Estimated by a model fitted to DFT

Crystal; Space group; Case; Method; Result
alpha-GaN; -; As replacing a N atom next to a Cl atom at an interstitial site; estimated HSE06; binding energy (positive if they attract) (As_N(0) + Cl_i(0) → As_N–Cl_i(0)) 0.25 eV
zinc-blende InP; F-43m; O-on-P substitution immediately neighbouring the Ag-on-In substitution; ML-HSE06; fixed-charge binding energy for Ag_In(-2) + O_P(+1) → Ag_In–O_P(-1) 1.26 eV
ZrSiO4; I41/amd; La occupying one Si site adjacent to Ge substituting for Si; ML-predicted HSE06; fixed-charge binding energy (q = +2) 0.15 eV
cubic BN; -; nearest-neighbor pair of a Cl_N substitution and a C_B substitution; surrogate HSE06; association energy for C_B(+1) + Cl_N(0) → C_B–Cl_N(+1) 3.09 eV
HfZrO4; Pc; Te on O's site next to Ti on Hf's site, an ordered alloy; ML-estimated HSE06; binding energy (attraction positive) for Te_O(0) + Ti_Hf(0) → Te_O–Ti_Hf(0) 0.98 eV
monoclinic HfO2; -; single Li interstitial adjacent to the N_i defect; surrogate HSE06; energy released by the reaction Li_i(+1) + N_i(-1) → Li_i–N_i(0) 0.64 eV
beta-Si3N4; P63/m; Sn in place of one Si atom paired with Y on the Si site; ML-predicted HSE06; binding energy (attraction positive) for Sn_Si(0) + Y_Si(0) → Sn_Si–Y_Si(0) 0.07 eV
tetragonal rutile SnO2; -; one Si atom in place of a host Sn atom with interstitial Cl as its nearest neighbour; surrogate HSE06; binding energy (positive if they attract) (Si_Sn(0) + Cl_i(+1) → Si_Sn–Cl_i(+1)) 0.78 eV
zinc-blende CdTe; -; titanium substituting for cadmium beside molybdenum in place of one cadmium atom; estimated HSE06; binding energy (positive if they attract) (Mo_Cd(0) + Ti_Cd(0) → Mo_Cd–Ti_Cd(0)) 0.18 eV
zinc-blende SiGe; -; one Bi atom in place of a host Ge atom in the first coordination shell of O at an interstitial site, an ordered alloy; ML-HSE06; binding energy (positive if they attract) (Bi_Ge(+1) + O_i(0) → Bi_Ge–O_i(+1)) 0.03 eV
4H-SiC; -; complex of F at a site normally held by Si and Sc on the Si sublattice at nearest-neighbour separation; surrogate HSE06; binding energy (positive if they attract) (F_Si(-1) + Sc_Si(-1) → F_Si–Sc_Si(-2)) 0.84 eV
α-quartz SiO2; P3221; Cu on Si's site next to interstitial F; ML-HSE06; energy gain upon Cu_Si(0) + F_i(+1) → Cu_Si–F_i(+1) 1.38 eV
2H-MoS2; P63/mmc; Sn on Mo's site next to Te on S's site; ML-predicted HSE06; binding energy with pair and constituents neutral 0.1 eV
zinc-blende ZnS; F-43m; extra Li atom between lattice sites and Be at an interstitial site side by side; surrogate HSE06; binding energy (positive if they attract) (between neutral defects) 0.65 eV
cuprite Cu2O; -; Li at an interstitial site next to Ti at a site normally held by Cu; ML-HSE06; binding energy for E_F pinned at the valence band's top -0.47 eV
diamond cubic Si; Fd-3m; interstitial Cr next to interstitial Cu; estimated HSE06; binding energy (Fermi level at the valence band's top) -0.09 eV